Surrogate-model predictions

With ML-predicted HSE06, we obtain for the nearest-neighbour pair of the Li interstitial and Ni at an interstitial site in β-Ga2O3 a pair binding energy for a Fermi level at mid-gap of -0.63 eV.
With ML-HSE06, we obtain for the 1NN complex of one Ni atom in an interstitial position with a single Ta atom replacing Zr in monoclinic ZrO2 (P21/c) a charge-conserving binding energy for Ta_Zr(0) + Ni_i(0) → Ta_Zr–Ni_i(0) of 0.34 eV.
Calculations on As substituting for Hf as a nearest neighbour of a single Sr atom replacing Hf in polar orthorhombic HfO2 with estimated HSE06 yield a binding energy (positive if they attract) (between neutral defects) of 3.25 eV.
With ML-estimated HSE06, we obtain for S occupying one C site and a single Cl interstitial side by side in 4H-SiC a complex binding energy, S_C(+1) + Cl_i(-1) → S_C–Cl_i(0) of 0.89 eV.
Calculations on Se migration by the interstitial mechanism in La2O3 (P-3m1) (hexagonal, charge -2) with estimated r2SCAN yield a hopping barrier for long-range diffusion of 0.97 eV.
With surrogate HSE06, we obtain for a substitutional vanadium atom neighboring interstitial F in diamond cubic silicon (remark: shallow levels aren't counted) a transition level below conduction band (0/-1) of 0.05 eV.
Calculations on Ga on Hf's site next to Ge on Zr's site in Hf0.5Zr0.5O2 in hafnia's polar orthorhombic form, with Hf and Zr in alternate (001) planes with estimated HSE06 yield a charge-conserving binding energy for Ga_Hf(-1) + Ge_Zr(0) → Ga_Hf–Ge_Zr(-1) of 0.3 eV.
With ML-estimated HSE06, we obtain for the Be_Al-H_i pair in theta-Al2O3 a fixed-charge binding energy (q = -2) of -0.54 eV.
Calculations on an interstitial Cu atom next to B substituting for Ga in wurtzite GaN with ML-predicted HSE06 yield a charge-conserving binding energy for B_Ga(0) + Cu_i(+1) → B_Ga–Cu_i(+1) of 0.83 eV.
Calculations on a fluorine interstitial paired with interstitial sodium in diamond with surrogate HSE06 yield a charge-neutral pair binding energy of 6.93 eV.
Calculations on Y on the Si site beside C replacing an O atom in zircon-type HfSiO4 with surrogate HSE06 yield a pair binding energy at total charge -3 of -1.15 eV.